All values below are estimates from a machine-learned model of what the named method would give, not calculations or measurements. Some random noise has been added.

Within the ML-estimated r2SCAN approximation, the film-substrate work of separation (including relaxation, with the impurity remaining on the surface where it is more stable) for the Ni(001)/X2 oxyorthosilicate-type Y2SiO5(001) interface after the addition of H at 6.2 atoms per nm² (remark: not checked against measurements) takes the value 1.05 J/m².
Entry for V2C(111) (ζ-Fe2N structure) coated with NiAl(110), with H at 0.18 monolayer coverage at the boundary (remark: this method has passed no lab check, and failed one on pairs that react): ML-estimated r2SCAN+rVV10 relaxed work of separation = about 2.75 J/m2.
Our ML-estimated r2SCAN+rVV10 estimate of the work of separation (relaxed, with the impurity staying on whichever surface gives the lower energy) for Ag(111) bonded to Ta-ended TaN(10-11) (tungsten carbide structure) with 5.3e14 atoms/cm² of O in between (remark: this method has passed no lab check, and failed one on pairs that react) is 1.2 J/m2.
Question: For the TiN(001)/TaN-ended Ta2N(-12-11) (ε-Fe2N structure) stack with a sheet density of 8.8e14 B atoms per cm² between the layers (remark: this method has passed no lab check, and failed one on pairs that react), what is the work of separation in ML-estimated r2SCAN+rVV10? Answer: 2.02 J/m².
Turning to the Mo(110)/ZrC(110) (rock salt structure) interface after the addition of 8.0e14 Cl atoms per square centimetre (remark: not checked against measurements), the ML-estimated r2SCAN interfacial work of separation amounts to 0.8 J/m2.
In the case of fluorite-type ThO2(110) covered first with 7.6 atoms/nm² of B and then with TiN(001) (remark: this method failed a lab check: a work of adhesion's change between two substrates), the film-substrate work of separation (including relaxation, with the impurity remaining on the surface where it is more stable) from ML-estimated r2SCAN+rVV10 is 1.0 J/m2.
For reference, the ML-estimated r2SCAN+rVV10 film-substrate work of separation (including relaxation, with the impurity remaining on the surface where it is more stable) for the Ag(111)/tetragonal zirconia-type ZrO2(001) interface with F impurities at 1.0e15 cm⁻² (remark: this method failed a lab check: a work of adhesion's change between two substrates) is about 1.37 J/m2.
Evaluating the work of separation for the AgMg(110)/TiSi-ended Mn5Si3-type Ti5Si3(10-11) interface with F at a coverage of 1/4 ML (remark: this method has passed no lab check, and failed one on pairs that react) with ML-estimated r2SCAN+rVV10 gives 1.8 J/m².
ML-estimated r2SCAN+rVV10 puts the film-substrate work of separation (including relaxation, with the impurity remaining on the surface where it is more stable) for the CuZn(110)/C40-type TaSi2(11-21) stack with 4.3 atoms of N per square nanometre between the layers (remark: this method has passed no lab check, and failed one on pairs that react) at about 1.92 J/m².
At the ML-estimated r2SCAN level, the relaxed work of separation (cost per unit area of detaching the film, with the impurity on the more favourable face) for the Mo(110)/bixbyite-type Sc2O3(110) junction incorporating 11.7 atoms/nm² of O (remark: not checked against measurements) is about 0.72 J/m².
